Machine-learning estimates, not calculations

{"formula": "Ir(100)/MoC(10-10) junction", "xc": "ML-r2SCAN+rVV10", "work per unit area to separate the interface into two free surfaces [J/m^2]": 5.48}
{"formula": "PtAl(110)/Ca4Sb2O(001) junction", "xc": "ML-r2SCAN+rVV10", "remark": "this method failed a lab check: work of separation", "work per unit area to separate the interface into two free surfaces [J/m^2]": 1.6}
{"formula": "P4/mmm NbRu(101) on P63/mmc AuSn(0001)", "xc": "ML-r2SCAN+rVV10", "work per unit area to separate the interface into two free surfaces [J/m^2]": 2.81}
{"formula": "Cr(110)/RbCl(110) junction", "xc": "ML-r2SCAN+rVV10", "remark": "this method failed a lab check: work of separation", "work per unit area to separate the interface into two free surfaces [J/m^2]": 0.57}
{"formula": "InTe(100)/ZrRu(100) junction", "xc": "ML-r2SCAN+rVV10", "work per unit area to separate the interface into two free surfaces [J/m^2]": 2.77}
{"formula": "PdGa(110)/Nb5Si3(100) junction", "xc": "ML-r2SCAN+rVV10", "work per unit area to separate the interface into two free surfaces [J/m^2]": 3.44}
{"formula": "Co(0001) bonded to Ni2Si(210) (Co2Si structure)", "xc": "ML-r2SCAN+rVV10", "remark": "this method has passed no lab check, and failed one on pairs that react", "reversible work per unit area to separate the interface into two free surfaces [J/m^2]": 4.42}
{"formula": "Fm-3m ScSe(100) on F-43m LuNiSb(100)", "xc": "ML-r2SCAN+rVV10", "remark": "this method failed a lab check: work of separation", "work per unit area to separate the interface into two free surfaces [J/m^2]": 1.25}
{"formula": "LaNi2(100)/ZnF2(110) junction", "xc": "ML-r2SCAN+rVV10", "remark": "this method failed a lab check: work of separation", "work per unit area to separate the interface into two free surfaces [J/m^2]": 1.73}
{"formula": "YAlO3(110)/Pr2O2Se(0001) junction", "xc": "ML-r2SCAN+rVV10", "work per unit area to separate the interface into two free surfaces [J/m^2]": 1.35}
{"formula": "Pm-3m MgAu(111) on P6/mmm NbB2(10-11)", "xc": "ML-r2SCAN+rVV10", "work per unit area to separate the interface into two free surfaces [J/m^2]": 1.86}
{"formula": "TaSb2(20-1)/Rb2TeCl6(100) junction", "xc": "ML-r2SCAN+rVV10", "remark": "this method failed a lab check: work of separation", "work per unit area to separate the interface into two free surfaces [J/m^2]": 0.21}
{"formula": "Cu2S(101)/CaMg2Sb2(0001) junction", "xc": "ML-r2SCAN+rVV10", "work per unit area to separate the interface into two free surfaces [J/m^2]": 0.69}
{"formula": "Au(110)/HfN(100) junction", "xc": "ML-r2SCAN+rVV10", "work per unit area to separate the interface into two free surfaces [J/m^2]": 2.37}
{"formula": "RbTmO2(0001)/Ba3As2O8(0001) junction", "xc": "ML-r2SCAN+rVV10", "work per unit area to separate the interface into two free surfaces [J/m^2]": 0.57}
{"formula": "La2O2Te(103)/CsICl2(10-11) junction", "xc": "ML-r2SCAN+rVV10", "work per unit area to separate the interface into two free surfaces [J/m^2]": 1.11}